| Crystal | Theory | Φ$_{Bn}$ [eV] |
|---|---|---|
| Sn(100) on ThO2(111) (fluorite structure) | ML-r2SCAN+rVV10 with HSE06 band edges | 2.5 |
| Au(111) in contact with CaF$_{2}$(110) (fluorite structure) | ML-r2SCAN+rVV10 with HSE06 band edges | 5.5 |
| TiAl(101) on Ta2O5(111) (B-type pentoxide structure) | ML-r2SCAN+rVV10 with HSE06 band edges | 0.6 |
| CuPd(110) in contact with Ta$_{3}$N$_{5}$(110) (pseudobrookite structure) | ML-r2SCAN+rVV10 with HSE06 band edges | 0.6 |
| Sn(100) in contact with LaScO$_{3}$(001) (orthorhombic perovskite structure) | ML-r2SCAN+rVV10 with HSE06 band edges | 2.3 |
| Sn(100) in contact with YF$_{3}$(111) (β-YF3 structure) | ML-r2SCAN+rVV10 with HSE06 band edges | 4.2 |
| Pt(111) in contact with TiO$_{2}$(001) (anatase structure) | ML-r2SCAN+rVV10 with HSE06 band edges | 0.8 |
| TiN(001) in contact with HfO$_{2}$(001) (tetragonal zirconia structure) | ML-r2SCAN+rVV10 with HSE06 band edges | 1.3 |
| Os(0001) in contact with LiYF$_{4}$(112) (scheelite structure) | ML-r2SCAN+rVV10 with HSE06 band edges | 4.5 |
| CuAu(101) in contact with Ga$_{2}$O$_{3}$(11$\bar{2}$0) (corundum structure) | ML-r2SCAN+rVV10 with HSE06 band edges | 0.9 |
| Os(0001) in contact with AlF$_{3}$(01$\bar{1}$2) (rhombohedral trifluoride structure) | ML-r2SCAN+rVV10 with HSE06 band edges | 2.4 |
| Fe(110) in contact with Sr-terminated SrHfO$_{3}$(101) (orthorhombic perovskite structure) | ML-r2SCAN+rVV10 with HSE06 band edges | 2.0 |
| Cu(001) on LaOCl(001) (matlockite structure) | ML-r2SCAN+rVV10 with HSE06 band edges | 1.6 |
| Zn(0001) in contact with HfO$_{2}$(001) (baddeleyite structure) | ML-r2SCAN+rVV10 with HSE06 band edges | 1.3 |
| RuAl(110) in contact with GaPO$_{4}$(01$\bar{1}$2) (berlinite structure) | ML-r2SCAN+rVV10 with HSE06 band edges | 2.4 |
| Rh(001) on MgO(001) (rock salt structure) | ML-r2SCAN+rVV10 with HSE06 band edges | 3.8 |
| Ir(111) on Sr-ended SrHfO3(010) (orthorhombic perovskite structure) | ML-r2SCAN+rVV10 with HSE06 band edges | 3.0 |
| CuPd(110) in contact with Al$_{2}$O$_{3}$(0001) (corundum structure) | ML-r2SCAN+rVV10 with HSE06 band edges | 5.5 |
| Mo(110) in contact with WO$_{3}$($\bar{1}$01) (monoclinic tungsten trioxide structure) | ML-r2SCAN+rVV10 with HSE06 band edges | -0.1 |
| Os(0001) on ZnAl2O4(001) (spinel structure) | ML-r2SCAN+rVV10 with HSE06 band edges | 2.9 |
| Sn(100) in contact with Sc$_{2}$Si$_{2}$O$_{7}$(111) (thortveitite structure) | ML-r2SCAN+rVV10 with HSE06 band edges | 2.2 |
| Sb(0001) in contact with Sn-terminated SrSnO$_{3}$(010) (orthorhombic perovskite structure) | ML-r2SCAN+rVV10 with HSE06 band edges | 1.1 |
| Zn(0001) in contact with SrF$_{2}$(111) (fluorite structure) | ML-r2SCAN+rVV10 with HSE06 band edges | 3.4 |
| Pb(111) in contact with SrO-terminated SrTiO$_{3}$(001) (cubic perovskite structure) | ML-r2SCAN+rVV10 with HSE06 band edges | 1.2 |
| Fe(110) in contact with SrMoO$_{4}$(001) (scheelite structure) | ML-r2SCAN+rVV10 with HSE06 band edges | 0.9 |
| Be(0001) in contact with Ga$_{2}$O$_{3}$(01$\bar{1}$2) (corundum structure) | ML-r2SCAN+rVV10 with HSE06 band edges | 0.6 |
| Sr(001) in contact with K-terminated KMgF$_{3}$(001) (cubic perovskite structure) | ML-r2SCAN+rVV10 with HSE06 band edges | 1.9 |
| Bi(0001) on BN(110) (zinc blende structure) | ML-r2SCAN+rVV10 with HSE06 band edges | 2.2 |
| AgMg(110) in contact with SiO$_{2}$(111) (α-cristobalite structure) | ML-r2SCAN+rVV10 with HSE06 band edges | 3.4 |
| Ag(111) in contact with BeO(11$\bar{2}$0) (wurtzite structure) | ML-r2SCAN+rVV10 with HSE06 band edges | 5.0 |
| Ag(001) on SrF2(111) (fluorite structure) | ML-r2SCAN+rVV10 with HSE06 band edges | 3.4 |
| Pb(111) in contact with Y$_{2}$Si$_{2}$O$_{7}$(111) (thortveitite structure) | ML-r2SCAN+rVV10 with HSE06 band edges | 2.5 |